Surrogate-model predictions

Hf0.5Zr0.5O2 in hafnia's polar orthorhombic form, with Hf and Zr in alternate (001) planes, 1NN complex of the W-on-Hf substitution with Sb on the Zr sublattice; surrogate HSE06; binding energy of the -3 complex: 0.05 eV